Machine-learning estimates, not calculations

{"formula": "cubic CaF2 (calcium fluoride)", "sg": "Fm-3m, cubic", "case": "Ca-vacancy-assisted migration of Ca-site Nb, fluorite-type, 1+ charge state", "xc": "ML-predicted r²SCAN", "migration barrier [eV]": 2.9}
{"formula": "cubic Y3Al5O12 (YAG)", "sg": "Ia-3d, cubic", "case": "interstitial Ta diffusion, garnet, 2+ charge state", "xc": "ML-predicted r²SCAN", "migration barrier [eV]": 1.15}
{"formula": "cubic BN (boron nitride)", "sg": "F-43m, cubic", "case": "interstitial Cr diffusion, zinc-blende, 1+ charge state", "xc": "ML-HSE", "migration barrier [eV]": 1.98}
{"formula": "cubic C (carbon)", "sg": "Fd-3m, cubic", "case": "C-vacancy-assisted migration of C-site Br, diamond-cubic, 1+ charge state", "xc": "ML-estimated r²SCAN", "migration barrier [eV]": 9.31}
{"formula": "LiTaO3", "sg": "R3c", "case": "Ni migration by the interstitial mechanism, rhombohedral, charge +3", "xc": "ML-predicted r²SCAN", "migration barrier [eV]": 1.78}
{"formula": "GaN", "sg": "P63mc", "case": "Nb migration by the interstitial mechanism, wurtzite, charge +1", "xc": "estimated r²SCAN", "migration barrier [eV]": 1.5}
{"formula": "Au (gold)", "case": "Au-vacancy-assisted migration of Au-site F", "xc": "surrogate r²SCAN", "migration barrier [eV]": 0.42}
{"formula": "cubic In2O3 (indium oxide)", "sg": "Ia-3, cubic", "case": "interstitial As diffusion, bixbyite, 1+ charge state", "xc": "estimated r²SCAN", "migration barrier [eV]": 1.08}